Estimated by a model fitted to DFT

According to surrogate HSE06, the nearest-neighbour pair of Zr occupying one Hf site and one Mo atom in place of a host Hf atom in monoclinic HfO2 has a binding energy associated with Mo_Hf(-1) + Zr_Hf(0) → Mo_Hf–Zr_Hf(-1) of -0.03 eV.
According to ML-estimated HSE06, a complex of Sc substituting for Al and substitutional Ti on the Al sublattice in α-Al2O3 has a Fermi-level-dependent binding energy at mid-gap of 0.13 eV.
According to ML-estimated HSE06, S on N's site next to Y on Ga's site in wurtzite GaN has a binding energy (positive if they attract) (between neutral defects) of -0.15 eV.